Values estimated by a neural network for materials that may not exist (not simulated directly)

We ran ML-r2SCAN+U and HSE06 on NaCoP3O9 [P-6c2] and found that its clamped-ion dielectric permittivity ε(∞) is 2.45.

We ran an ML model of a learned potential on melt-quenched amorphous Si24Se76 and found that its density (d) is 3.32 g/cc.